{"formula": "Zr2Rh2Al", "sg": "P4/mbm", "xc": "ML-r2SCAN", "interband ε2 (1.5 eV)": 23.7}
{"formula": "SrNiPdGa", "sg": "R3m", "xc": "ML-r2SCAN", "interband ε2 (1.5 eV)": 10.2}
{"formula": "Sr2Zn4Sc3Al", "sg": "P-4m2, #115", "xc": "ML-r2SCAN", "interband ε2 (1.5 eV)": 19.8}
{"formula": "Ca2CoNiC4", "sg": "Cmmm, #65", "xc": "ML-r2SCAN", "interband ε2 (1.5 eV)": 13.5}
{"formula": "TiAuPtIn", "sg": "I-4m2, #119", "xc": "ML-r2SCAN", "interband ε2 (1.5 eV)": 24.9}
{"formula": "La5Co2Te2", "sg": "Cmcm, #63", "xc": "ML-r2SCAN+rVV10", "interband ε2 (1.5 eV)": 17.0}
{"formula": "Ti3Rh2Zn", "sg": "P-3m1, #164", "xc": "ML-r2SCAN", "interband ε2 (1.5 eV)": 25.6}
{"formula": "Fr2AgCdF6", "sg": "Fm-3m, #225", "xc": "ML-r2SCAN", "interband ε2 (1.5 eV)": 1.06}
{"formula": "YBi3Al2", "sg": "Cmmm", "xc": "ML-r2SCAN", "interband ε2 (1.5 eV)": 33.2}
{"formula": "Mn2VS6", "sg": "C2/m, #12", "xc": "ML-r2SCAN", "interband ε2 (1.5 eV)": 11.5}
{"formula": "Cu2GeSr2", "sg": "P2_1/m, #11", "xc": "ML-r2SCAN+rVV10", "interband ε2 (1.5 eV)": 17.9}
{"formula": "Ag2NiGa", "sg": "Fm-3m, #225", "xc": "ML-r2SCAN", "interband ε2 (1.5 eV)": 10.7}
{"formula": "La2AuPt", "sg": "Cmcm, #63", "xc": "ML-r2SCAN", "interband ε2 (1.5 eV)": 15.9}
{"formula": "ScZr5C4", "sg": "P-31m", "xc": "ML-r2SCAN", "interband ε2 (1.5 eV)": 15.8}
{"formula": "Rh6Pt3Sn", "sg": "R-3m, #166", "xc": "ML-r2SCAN", "interband ε2 (1.5 eV)": 37.7}
{"formula": "Mg3Cd2In", "sg": "Immm, #71", "xc": "ML-r2SCAN", "interband ε2 (1.5 eV)": 26.1}